Estimates, from a fitted model

# ML-estimated C11 [gigapascals]; ML-estimated bulk modulus [GPa]; ML-estimated Debye temperature [kelvins]; ML-estimated shear modulus [GPa]; ML-estimated thermal conductivity [W/(m K)]
TaPd₁₂ intermetallic 271, 202, 280, 59, 37
N₃Nb₅.₄Sn₁.₆ 335, 218, 391, 99, 13
Ca2 F4 N1 Sr1 Tl1 113, 61, 301, 33.7, 1.3
Te₀.₉₅S₀.₀₅ 32.5, 19.9, 150, 15.2, 1.3
CaAgF₃ (calcium silver fluoride) 122, 70, 326, 26.5, 1.5
Ta₀.₇Ti₀.₃ intermetallic 208, 155, 220, 42.8, 16
Ba₂GdTlTe₄ (barium gadolinium thallium telluride) 57, 30.1, 150, 17.3, 0.67
Al2 Ba3 Ge3 O12 147, 93, 416, 47.5, 2.9
Er1 Ge2 Os2 248, 165, 261, 61, 11
Al₀.₈Co₅.₃₇₂Ir₀.₉₄₈W₀.₈₈ intermetallic 340, 239, 449, 121, 21
Fe0.95Mn0.045Mg0.005Se0.04C0.96O3 217, 118, 492, 42.6, 3.9
Mg₀.₉₆Mn₀.₀₄H₂O₂ 156, 41.3, 570, 36.7, 13
Ba3B4O9 [R3] 99, 55, 283, 19.0, 2.8
Pd0.8P0.2 223, 164, 243, 43.5, 23
Fe3Ge4 215, 134, 396, 69, 2.2
P5Te4 [I4/m] 40.9, 20.5, 188, 14.2, 2.1
HoRu2B2C0.95Al0.05 337, 221, 391, 82, 17
La3MnSi8Pt8 224, 164, 282, 58, 13
Rb5ScInAgCl12 32.9, 19.1, 176, 8.8, 0.49
MgGaPt 175, 113, 255, 37.0, 46
Fe₀.₈₅Ni₀.₁₅ intermetallic 200, 146, 426, 68, 68
RbBaF3 71, 38.0, 245, 17.4, 1.9
TiNi₉Ge₄ (titanium nickel germanide) 251, 182, 366, 65, 5.4
Ta₀.₁W₀.₉ intermetallic 508, 299, 368, 155, 110
Al₀.₁₅Ti₀.₈₅ intermetallic 171, 104, 443, 52, 12
F7 Fe2 I1 K2 Sr1 87, 47.0, 285, 20.5, 1.1
Pd0.08Ni0.92Si 265, 165, 477, 78, 46
Br6 Cl3 In1 Sr3 41.1, 25.8, 172, 11.5, 0.53
NiI3 32.1, 17.1, 133, 9.8, 1.3
Cr1 F9 In1 Li1 Sn1 68, 41.0, 287, 20.2, 1.0
Cl6 K2 S1 23.3, 17.1, 202, 8.3, 1.0
EuNb₀.₂O₃Ti₀.₈ 298, 173, 506, 91, 2.7